Neural-network predictions for materials that may not exist (not first-principles results).

Bi3ScS6 (space group P21/m) by ML-r2SCAN+rVV10 (remark: without LO-TO splitting) → maximum zone-center phonon frequency (no LO-TO splitting) 323 cm^-1
CoAsO$_{4}$ (space group P$\bar{4}$2$_{1}$m) by ML-r2SCAN+U (remark: without LO-TO splitting) → maximum zone-center phonon frequency (no LO-TO splitting) 834 cm^-1
Y$_{5}$Gd$_{11}$O$_{24}$ (space group C2) by ML-DFT-r2SCAN (remark: without LO-TO splitting) → maximum zone-center phonon frequency (no LO-TO splitting) 573 cm^-1
Co4Ni3 (space group C2) by ML-DFT-r2SCAN (remark: without LO-TO splitting) → maximum zone-center phonon frequency (no LO-TO splitting) 292 cm^-1
YFeO3 (space group P63cm) by ML-r2SCAN+U (remark: without LO-TO splitting) → maximum zone-center phonon frequency (no LO-TO splitting) 701 cm^-1
Cr$_{3}$ScMg$_{2}$S$_{8}$ (space group R$\bar{3}$m) by ML-r2SCAN+rVV10 (remark: without LO-TO splitting) → maximum zone-center phonon frequency (no LO-TO splitting) 387 cm^-1
TaCuBaSe$_{4}$ (space group P2$_{1}$/m) by ML-r2SCAN+rVV10 (remark: without LO-TO splitting) → maximum zone-center phonon frequency (no LO-TO splitting) 295 cm^-1
Cu$_{2}$OCl$_{2}$ (space group I4$_{1}$/amd) by ML-DFT-r2SCAN (remark: without LO-TO splitting) → maximum zone-center phonon frequency (no LO-TO splitting) 593 cm^-1
V$_{2}$MnO$_{6}$ (space group C2/c) by ML-r2SCAN+U (remark: without LO-TO splitting) → maximum zone-center phonon frequency (no LO-TO splitting) 964 cm^-1
Zr$_{6}$Ta$_{4}$Fe$_{4}$P$_{3}$Pt (space group R$\bar{3}$m) by ML-DFT-r2SCAN (remark: without LO-TO splitting) → maximum zone-center phonon frequency (no LO-TO splitting) 360 cm^-1
ZrCa$_{2}$Se$_{4}$ (space group Cm) by ML-DFT-r2SCAN (remark: without LO-TO splitting) → maximum zone-center phonon frequency (no LO-TO splitting) 255 cm^-1
Hf$_{6}$Sr$_{3}$Ba$_{6}$Se$_{7}$S$_{14}$ (space group P$\bar{1}$) by ML-DFT-r2SCAN (remark: without LO-TO splitting) → maximum zone-center phonon frequency (no LO-TO splitting) 373 cm^-1
Ba$_{2}$P$_{2}$TeO$_{9}$ (space group P$\bar{1}$) by ML-DFT-r2SCAN (remark: without LO-TO splitting) → maximum zone-center phonon frequency (no LO-TO splitting) 1164 cm^-1
Ra2MnHfO6 (space group I4/m) by ML-r2SCAN+U (remark: without LO-TO splitting) → maximum zone-center phonon frequency (no LO-TO splitting) 733 cm^-1
Mg$_{2}$SrP$_{2}$ (space group P$\bar{3}$m1) by ML-DFT-r2SCAN (remark: without LO-TO splitting) → maximum zone-center phonon frequency (no LO-TO splitting) 322 cm^-1
C12H12CoN8 (space group P21/c) by ML-r2SCAN+rVV10 (remark: without LO-TO splitting) → maximum zone-center phonon frequency (no LO-TO splitting) 3295 cm^-1
Hg$_{6}$Zn$_{2}$HfSm$_{2}$S$_{13}$ (space group Pnma) by ML-DFT-r2SCAN (remark: without LO-TO splitting) → maximum zone-center phonon frequency (no LO-TO splitting) 375 cm^-1
Zn$_{9}$HfNd$_{10}$Tl$_{8}$Ba$_{2}$O$_{40}$ (space group P1) by ML-DFT-HSE06 (remark: without LO-TO splitting) → maximum zone-center phonon frequency (no LO-TO splitting) 635 cm^-1
W$_{3}$FeMgSe$_{7}$O (space group C2/m) by ML-DFT-r2SCAN (remark: without LO-TO splitting) → maximum zone-center phonon frequency (no LO-TO splitting) 479 cm^-1
GeTiSe$_{3}$ (space group C2/m) by ML-r2SCAN+rVV10 (remark: without LO-TO splitting) → maximum zone-center phonon frequency (no LO-TO splitting) 309 cm^-1
SrRa$_{2}$TeO$_{6}$ (space group Fm$\bar{3}$m) by ML-r2SCANh (remark: without LO-TO splitting) → maximum zone-center phonon frequency (no LO-TO splitting) 748 cm^-1
Ca$_{2}$MgO$_{6}$H$_{6}$ (space group P2$_{1}$/c) by ML-r2SCAN+U (remark: without LO-TO splitting) → maximum zone-center phonon frequency (no LO-TO splitting) 3775 cm^-1
Ta$_{2}$SnO$_{6}$ (space group Pnma) by ML-DFT-r2SCAN (remark: without LO-TO splitting) → maximum zone-center phonon frequency (no LO-TO splitting) 939 cm^-1
Mg$_{3}$Ho$_{4}$CaS$_{2}$O$_{8}$ (space group P$\bar{3}$m1) by ML-DFT-r2SCAN (remark: without LO-TO splitting) → maximum zone-center phonon frequency (no LO-TO splitting) 658 cm^-1